Calculated results with some random noise added

crystal; system; functional; complex binding energy ((N_O-Ta_Hf)[+2] formed from N_O[+1] + Ta_Hf[+1], positive = bound) [eV]
ferroelectric orthorhombic hafnium oxide; N dopant on an O site neighboring a Ta dopant on a Hf site (N_O–Ta_Hf); approximate HSE06; 0.03